Machine-learning estimates.

Q: What does ML-r²SCAN give for Ni14ZnGa [Amm2, No. 38]?
A: The density is 9.2 g/cm³.